Neural-network predictions for known or invented materials (not calculations):

Calculations on GePdTe₄ [C2/m] with ML-r2SCAN+rVV10 yield a universal elastic anisotropy index of 1.90. With ML-r2SCAN, we obtain for LuFeCo4 [F-43m] a universal elastic anisotropy index of 2.14. With ML-r2SCAN, we obtain for Mg₈SnZn₂ [C2/m] a universal elastic anisotropy index of 1.19. Calculations on Ca2YMg27Pd9 [P4/mmm] with ML-r2SCAN yield a universal elastic anisotropy index of 1.19. Calculations on Au₂Ga₂In [P6₃/mmc] with ML-r2SCAN yield a universal elastic anisotropy index of 1.27. Calculations on Zr6BBr14 [Cmce] with ML-r2SCAN yield a universal elastic anisotropy index of 0.38. With ML-r2SCAN+rVV10, we obtain for Na3SSe2 [P21/m] a universal elastic anisotropy index of 0.64. Calculations on Cu₄IrPd₅ [P4/mmm] with ML-r2SCAN yield a universal elastic anisotropy index of 2.07. With ML-r2SCAN, we obtain for HfLu₂O₅ [P2₁/c] a universal elastic anisotropy index of 0.80. With ML-r2SCAN, we obtain for BN₂Ti₆ [P6̄2m] a universal elastic anisotropy index of 0.048. With ML-r2SCAN, we obtain for V8NbW2 [C2/m] a universal elastic anisotropy index of 0.98. With ML-r2SCAN, we obtain for Ba₇CaO₃₂W₈ [P1̄] a universal elastic anisotropy index of 1.04.